Estimates for ideal, clean interfaces

With ML-r²SCAN+rVV10, we obtain for TaNi$_{3}$ (010)/MnIr (101) a work of separation of 4.51 J/m².